Rough figures, taken from calculations and perturbed at random

When Zr on In's site next to a vacancy of In in bixbyite In2O3 (Ia-3) is calculated with approximate HSE, the binding energy of the complex (positive if bound) for Zr_In (q = +1) + V_In (q = -3) → (Zr_In-V_In) (q = -2) is 1.65 eV. We ran approximate HSE on Hf on Al's site next to a vacancy of O in rhombohedral LaAlO3 (R-3c) and found that its binding energy of the complex (positive if bound) for Hf_Al (q = +1) + V_O (q = +2) → (Hf_Al-V_O) (q = +3) is -1.01 eV. When silicon-site carbon adjacent to oxygen-site sulfur in α-quartz SiO2 is calculated with approximate HSE (remark: C_Si–S_O can rearrange into a lower defect), the Ec − ε(−/0) is -0.18 eV. When zirconium-site calcium adjacent to zirconium-site yttrium in baddeleyite (ZrO2) is calculated with approximate HSE (remark: the host may rearrange around Ca_Zr–Y_Zr(0); the host may rearrange around Ca_Zr(0)), the binding energy of the complex (positive if bound) for neutral defects is 1.23 eV. We ran approximate HSE on Si on Sc's site next to interstitial H in cubic Sc2O3 (Ia-3) and found that its ε(0/2+) − Ev is 3.89 eV. When sulfur-site oxygen adjacent to a sulfur monovacancy in tungstenite (WS2) (P63/mmc) is calculated with approximate HSE, the binding energy of the complex (positive if bound) for neutral defects is 0.11 eV. When hafnium-site indium adjacent to hafnium-site titanium in m-HfO2 is calculated with approximate HSE, the ε(−/0) − Ev is 0.31 eV. When aluminum-site yttrium adjacent to an aluminum monovacancy in α-Al2O3 is calculated with approximate HSE (remark: Y_Al–v_Al(+1) can rearrange into a lower defect; the host may rearrange around Y_Al–v_Al(+1); Y_Al–v_Al can rearrange into a lower defect), the ε(0/+) − Ev is 1.7 eV.